Surrogate-model predictions

Calculations on Fd-3m SrPd2(100) on I4/mmm HfH2(101) with ML-estimated r2SCAN+rVV10 yield a work of separation of 2.3 J m-2.
Calculations on the hexagonal BN(0001)/trigonal AlPO₄(0001) interface with ML-estimated r2SCAN+rVV10 yield a work of separation of 0.38 J m-2.